Rough figures, taken from calculations and perturbed at random.

For the work of separation of a tetragonal Mn2Au(001)/tetragonal AgTcO4(001) stack (remark: this method failed a lab check: work of separation), approximate r2SCAN+rVV10 yields about 3.44 J/m².
For a tetragonal HfH2(101)/trigonal SiTe2(10-10) stack, approximate r2SCAN+rVV10 gives the work of separation as 1.21 J/m².
Note on a tetragonal TaP(101)/trigonal BaZnO2(10-10) stack (remark: this method failed a lab check: work of separation): work of separation with approximate r2SCAN+rVV10 is about 2.3 J/m².
Turning to a tetragonal TaAs(103)/trigonal Sb2Te(0001) stack, the approximate r2SCAN+rVV10 work of separation amounts to 0.65 J/m².
In the approximate r2SCAN+rVV10 description of a CuZn(110)/anatase-type TiO2(101) stack (remark: this method failed a lab check: a work of adhesion's change between two substrates), the work of separation is about 0.87 J/m².
The work of separation for a hexagonal CuAlO2(10-10)/TiO2(100) [P4_2/mnm] stack, according to approximate r2SCAN+rVV10, is about 1.6 J/m².
[approximate r2SCAN+rVV10] The work of separation for a CuPd(110)/rock salt-type TaN(110) stack is 4.17 J/m².
